Rough figures, taken from calculations and perturbed at random

1. monoclinic HfO2, Nb_Hf-Zr_Hf pair: approximate HSE06 neutral-state association energy -0.51 eV
2. silicon, nearest-neighbour pair of one Pt atom in place of a host Si atom and a single Ge atom replacing Si: approximate HSE06 transition level above valence band (0/-1) 0.75 eV
3. beta-Ga2O3, Ca occupying one Ga site next to the Ti-on-Ga substitution: approximate HSE06 (remark: at or just beyond a band edge in HSE06) energy of the 0/-1 transition above the valence band top 4.37 eV
4. baddeleyite (ZrO2), one Ca atom in place of a host Zr atom paired with substitutional Ca on the Zr site at nearest-neighbour distance: approximate HSE06 (remark: the host may rearrange around Ca_Zr–Ca_Zr(+1); a lower state of Ca_Zr–Ca_Zr(+1) may be missing; the host may rearrange around Ca_Zr(0)) pair binding energy (Ca_Zr(0) + Ca_Zr(0) + h⁺ → Ca_Zr–Ca_Zr(+1)) 0.86 eV
5. InGaZnO4 (P2/m), Li atom occupying a Zn site, an ordered alloy: approximate HSE06 transition level for +1/0 relative to the VBM 0.88 eV
6. wurtzite GaN (P63mc), Cd on Ga's site next to Mg on Ga's site: approximate HSE06 pair binding energy at total charge 0 0.69 eV
7. zircon-type HfSiO4, Ti substituting for Hf and the N-on-O substitution side by side: approximate HSE06 (remark: N_O–Ti_Hf(+4) may not be converged; the host may rearrange around N_O–Ti_Hf(+4)) ε(+4/+3) − E_V 0.92 eV
8. zinc-blende CdTe, complex of Ag at a Cd site and Ga in place of one Cd atom: approximate HSE06 stabilization energy of the pair in Ag_Cd(-1) + Ga_Cd(+1) → Ag_Cd–Ga_Cd(0) 0.2 eV
9. 4H-SiC, nearest-neighbour configuration of As on the Si sublattice and interstitial C: approximate HSE06 binding energy with the Fermi level at the conduction band's bottom 1.32 eV
10. Al2O3 (R-3c), interstitial Zr carrying total charge +4, corundum: approximate HSE06 (remark: 2 of the search's elastic bands or relaxations gave no result, which could hide a lower path) activation energy for migration (in all three dimensions) 4.4 eV
11. zinc-blende GaP, 1NN complex of a vacancy on the Ga sublattice with Cd occupying one Ga site: approximate HSE06 (remark: Cd_Ga–v_Ga(0) can rearrange into a lower defect; the host may rearrange around Cd_Ga–v_Ga(0); Cd_Ga–v_Ga can rearrange into a lower defect) transition level below conduction band (0/-2) 1.16 eV
12. bixbyite In2O3, N on the O site beside substitutional Ge on the In sublattice: approximate HSE06 binding energy with the Fermi level at mid-gap 0.45 eV
13. tetragonal SrTiO3, Al substituting for Ti directly beside the Sr monovacancy: approximate HSE06 (remark: sensitive to the host's soft mode; the perfect host can distort, which the reference lacks; the host may rearrange around Al_Ti–v_Sr(0); the host may rearrange around v_Sr(0)) binding energy of the 0 complex 0.62 eV
14. zinc-blende GaAs, substitutional Si on the As site immediately neighbouring Ga substituting for As: approximate HSE06 binding energy (positive if they attract) (Fermi level at mid-gap) 0.09 eV
15. HfZrO4 (Pc), 1NN complex of substitutional W on the Hf site with a single O vacancy, an ordered alloy: approximate HSE06 thermodynamic +4/+3 level above the valence band 3 eV
16. orthorhombic Si2N2O, +1 state of K(i): approximate r2SCAN migration energy (along [0 0 1]) 0.18 eV